Properties predicted by machine learning for known or invented materials (not simulated directly).

ML-r2SCAN+SOC predicts that LiInTe2O8 (C2/c) has a VB spin splitting of 0.00 meV.

ML-r2SCAN+SOC gives FeCo<sub>3</sub>(CO<sub>3</sub>)<sub>4</sub> (R-3) a VB spin splitting of 0.00 meV.

ML-r2SCAN+SOC predicts that RbBe<sub>2</sub>PH<sub>2</sub> (Cmcm) has a VB spin splitting of 0.00 meV.

ML-r2SCAN+SOC gives C<sub>22</sub>H<sub>32</sub>Se<sub>4</sub> (P-1) a VB spin splitting of 0.00 meV.

ML-r2SCAN+SOC gives C<sub>17</sub>H<sub>11</sub>BrN<sub>6</sub> (Cc) a VB spin splitting of 0.24 meV.

ML-r2SCAN+SOC gives ordered Mg<sub>0.75</sub>Zn<sub>0.25</sub>Te (P-43m) a VB spin splitting of 0.00 meV.

ML-r2SCAN+SOC gives TlInCl2 (Amm2) a VB spin splitting of 4.90 meV.

ML-r2SCAN+SOC gives In<sub>2</sub>Hf<sub>2</sub>O<sub>7</sub> (Fd-3m) a VB spin splitting of 0.00 meV.